Approximate values from a learned model for known or invented materials (not first-principles results):

1. amorphous Sn57La43 oxide: ML-r²SCAN+rVV10 (remark: a learned potential made the glass) Young's modulus E 99 GPa
2. BeO (beryllia) in P6₃mc, no. 186, interstitial H atom: ML-r²SCAN with HSE06 band edges (remark: further charges may be stable) charge-state transition level (0/1-) referenced to the VBM 5.62 eV
3. Ba₂CuAg in R3m, no. 160, (011̄2) facet: ML-r²SCAN+rVV10 surface formation energy 0.47 J/m²
4. Ga₂SbAs in P4̄m2, no. 115, Sb vacancy, at the defect's most favorable μ limit: ML-r²SCAN+rVV10 with HSE06 band edges (remark: further charges may be stable) formation energy (E_F = E_g/2) 2.15 eV